ML estimates for known or invented materials

formula  space group  system  functional  unrelaxed formation energy [eV]
Ca2LaYGa2O8  P-1  neutral O vacancy, O-rich  ML-r²SCAN  5
BSiP3  Pnma, no. 62  neutral P vacancy defect, in the phosphorus-rich limit  ML-r²SCAN  3.6
SnCa2Pd2Fe7  R-3m, no. 166  neutral Pd vacancy defect, in the palladium-rich limit  ML-r²SCAN  1.8
CaAl  Pm-3m, no. 221  neutral Al vacancy defect, in the aluminum-rich limit  ML-r²SCAN  0.9
Sc3AlP  Pm-3m, no. 221  neutral P vacancy defect, in the phosphorus-rich limit  ML-r²SCAN  4.3
MgSiO3  R-3  neutral O vacancy, O-rich  ML-r²SCAN  7
La3MoN  Pm-3m  neutral N vacancy, N-rich  ML-r2SCAN+rVV10  4.1
Sc6Cr3Co9Ir2Rh4  Pma2, no. 28  neutral Cr vacancy defect, in the chromium-rich limit  ML-r²SCAN  1.5